Approximate values: calculated results with some random noise added.

The approximate r²SCAN segregation energy (from the interior of GaN) for Al0.25Ga0.75N on (0001) GaN with O substitution for N at the interface (2.85×10¹⁴ cm⁻²) is about 0.0 eV.
The table lists the approximate HSE06 segregation energy (from the interior of Ge) for Ge on (001)-oriented Si0.25Ge0.75 with Bi occupying Ge or Si lattice sites at the interface (1.59×10¹⁴ cm⁻²) (remark: the alloy is an ordered stand-in) as -0.01 eV.
Modelling an interfacial N_Ge or N_Si defect in the Si0.75Ge0.25/Si(001) heterostructure (1.69×10¹⁴ cm⁻²) (remark: another sort of site lies lower; the alloy is an ordered stand-in; a nearly equal site gives another shift) with approximate HSE06, one finds that the segregation energy (from the interior of Si) is about -0.17 eV.
With exchange and correlation described by approximate HSE06, the segregation energy (from the interior of In0.25Ga0.75N) for tin sitting on gallium or indium sites where the In0.25Ga0.75N layer meets the underlying GaN(0001) (2.85×10¹⁴ cm⁻²) is about -0.04 eV.
The predicted segregation energy (from the interior of GaAs) for In0.25Ga0.75As on (001) GaAs with Se substitution for As at the interface (0.78×10¹⁴ cm⁻²), using approximate r²SCAN, is -0.16 eV.
Approximate r²SCAN predicts the segregation energy (from the interior of In0.5Ga0.5P) for Sn in place of Ga or In at the interface of In0.5Ga0.5P on GaAs(001) (0.78×10¹⁴ per cm²) to be -0.13 eV.
Result for an interfacial C_Ge or C_Si defect in the Si0.5Ge0.5/Si(111) heterostructure (1.95×10¹⁴ cm⁻²) (remark: the alloy is an ordered stand-in), approximate r²SCAN level, segregation energy (from the interior of Si0.5Ge0.5): -0.06 eV.
Next is sulfur sitting on arsenic or phosphorus sites where the In0.5Ga0.5As layer meets the underlying InP(001) (1.43×10¹⁴ cm⁻²), where approximate r²SCAN puts the segregation energy (from the interior of InP) at 0.00 eV.
The approximate HSE06 value of the segregation energy (from the interior of Ge) for an interfacial Te_Ge or Te_Si defect in the Ge/Si(001) heterostructure (1.69×10¹⁴ cm⁻²) is about -0.1 eV.
Method: approximate HSE06; property: segregation energy (from the interior of Si0.75Ge0.25); structure: interstitial Cu at the Si0.75Ge0.25/Si(001) interface (1.69×10¹⁴ cm⁻²) (remark: the alloy is an ordered stand-in); value: -0.05 eV.
Entry for Ge on (001)-oriented Si0.25Ge0.75 with Te occupying Ge or Si lattice sites at the interface (1.59×10¹⁴ cm⁻²) (remark: the alloy is an ordered stand-in): approximate r²SCAN segregation energy (from the interior of Si0.25Ge0.75) = -0.1 eV.
